Neural-network predictions for possibly hypothetical materials (not first-principles results).

| Compound | Method | Remark | Work of separation [J/m²] |
|---|---|---|---|
| PtI2 in bilayer form | ML-r²SCAN+rVV10 | this method failed a lab check | 0.313 |
| TlSiTe3 in bilayer form | ML-r²SCAN+rVV10 | this method failed a lab check | 0.307 |
| Fe2Se2S in bilayer form | ML-r²SCAN+rVV10 | this method failed a lab check | 0.334 |
| Ta2CuS4 in bilayer form | ML-r²SCAN+rVV10 | this method failed a lab check | 0.400 |